Surrogate-model predictions

When a pair made of a substitutional Ag impurity and the vanadium interstitial in Si is calculated with surrogate HSE06 hybrid DFT, the E_bind for (Ag_{Si}-vanadium_{i})^{2+} from Ag_{Si}^{0} + vanadium_{i}^{2+} (isolated defects minus complex) is 1.06 eV.
We ran estimated r2SCAN meta-GGA on vacancy-mediated Cl diffusion on the Si sublattice in 4H-SiC (P63mc) (1- charge state) and found that its migration barrier is 4.79 eV.
We ran estimated HSE06 hybrid DFT on a pair made of Nb on the Hf site and the F interstitial in m-HfO2 (remark: shallow levels aren't counted) and found that its (+/0) level relative to the valence band maximum is 0.9 eV.
We ran estimated HSE06 hybrid DFT on a pair made of the O vacancy and the C interstitial in MgO and found that its E_bind for (V_{O}-C_{i})^{2+} from V_{O}^{+} + C_{i}^{+} (isolated defects minus complex) is 1.95 eV.
When Cu on Ga's site next to Zr on Ga's site in β-Ga2O3 (C2/m) is calculated with ML-predicted HSE06 hybrid DFT (remark: shallow levels aren't counted), the (0/−) level's depth below the conduction band minimum is 1.8 eV.
We ran ML-estimated r2SCAN meta-GGA on diffusion of interstitial As in tetragonal TiSrO3 (I4/mcm) (1+ charge state) and found that its migration barrier is 0.99 eV.
When Mg on Zr's site next to P on Si's site in ZrSiO4 (I41/amd) is calculated with estimated HSE06 hybrid DFT (remark: shallow levels aren't counted), the (2+/+) level relative to the valence band maximum is 0.14 eV.
When diffusion of interstitial Pd in tetragonal ZrO2 (P42/nmc) (2+ charge state) is calculated with ML-r2SCAN meta-GGA, the migration barrier is 2.16 eV.
When a pair made of the Na interstitial and the Ni interstitial in ZnO is calculated with estimated HSE06 hybrid DFT (remark: shallow levels aren't counted), the (2+/+) level relative to the valence band maximum is 1.76 eV.
We ran ML-predicted HSE06 hybrid DFT on a pair made of Sr on the Hf site and Ta on the Hf site in tetragonal HfSiO4 (I41/amd) and found that its E_bind for (Sr_{Hf}-Ta_{Hf})^{-} from Sr_{Hf}^{2-} + Ta_{Hf}^{+} (isolated defects minus complex) is 0.76 eV.
We ran ML-predicted HSE06 hybrid DFT on S on N's site next to Y on Al's site in wurtzite AlN (P63mc) (remark: shallow levels aren't counted) and found that its (+/0) level relative to the valence band maximum is 5.04 eV.
We ran ML-predicted HSE06 hybrid DFT on a pair made of Al on the Ti site and P on the Ti site in anatase TiO2 and found that its E_bind for Fermi level at the host's own trapped hole's level (isolated defects minus complex) is 0.44 eV.